Values estimated by a neural network

1. film of Pm-3m ScPt3(110) on Pnma Sb2Se3(101): ML-r2SCAN+rVV10 with HSE06 band edges (remark: this method failed a lab check) n-type barrier height 0.72 eV
2. film of P-3m1 Ta2C(01-11) on I4_1/amd In2S3(001): ML-r2SCAN+rVV10 with HSE06 band edges (remark: this method failed a lab check) n-type barrier height 0.00 eV
3. Pnma HfSi(210) on R-3m LaCuO2(01-12): ML-r2SCAN+rVV10 with HSE06 band edges (remark: this method failed a lab check) n-type barrier height 1.34 eV
4. film of P6_3/mmc Ti2AlN(0001) on R3c BiAlO3(11-20): ML-r2SCAN+rVV10 with HSE06 band edges (remark: this method failed a lab check) n-type barrier height 0.78 eV
5. film of Pm-3n V3Si(100) on Pnma Sr3GeO(010): ML-r2SCAN+rVV10 with HSE06 band edges (remark: this method failed a lab check) n-type barrier height 0.75 eV
6. film of P4/mmm CoPt(100) on P-3c1 Mg4Nb2O9(0001): ML-r2SCAN+rVV10 with HSE06 band edges (remark: this method failed a lab check) n-type barrier height 1.45 eV
7. film of Fm-3m Ag(100) on Pnnm OsP2(010): ML-r2SCAN+rVV10 with HSE06 band edges (remark: this method failed a lab check) n-type barrier height 0.21 eV
8. Pm-3m MgAg(110) on Pnna SnWO4(100): ML-r2SCAN+rVV10 with HSE06 band edges (remark: this method failed a lab check) n-type barrier height 0.12 eV
9. Fm-3m Cu(110) on Pm-3m RbCaF3(110), fit 2: ML-r2SCAN+rVV10 with HSE06 band edges (remark: this method failed a lab check) n-type barrier height 2.87 eV
10. film of P2_1/m ZrTe3(001) on C2/m In2Si2O7(110): ML-r2SCAN+rVV10 with HSE06 band edges (remark: this method failed a lab check) n-type barrier height 1.82 eV
11. film of C2/m NbSb2(10-1) on P-3m1 ZrSe2(0001): ML-r2SCAN+rVV10 with HSE06 band edges (remark: this method failed a lab check) n-type barrier height 0.26 eV
12. film of Fd-3m PrPt2(111) on P4/nmm PrOI(001): ML-r2SCAN+rVV10 with HSE06 band edges (remark: this method failed a lab check; 4f levels left out) n-type barrier height 0.98 eV
13. Fm-3m Au(110) on Fddd RuAl2(001): ML-r2SCAN+rVV10 with HSE06 band edges (remark: this method failed a lab check) n-type barrier height 0.85 eV
14. film of P6/mmm AlB2(10-11) on P6_3/mmc SrAgP(10-10): ML-r2SCAN+rVV10 with HSE06 band edges (remark: this method failed a lab check) n-type barrier height 0.95 eV
15. Pm-3n Mo3Ga(111) on P63/m Ba4Ta2S9(0001): ML-r2SCAN+rVV10 with HSE06 band edges (remark: this method failed a lab check) n-type barrier height 0.06 eV
16. film of I4/m Ti5Se4(100) on Imma Ca3GeO(121): ML-r2SCAN+rVV10 with HSE06 band edges (remark: this method failed a lab check) n-type barrier height 0.91 eV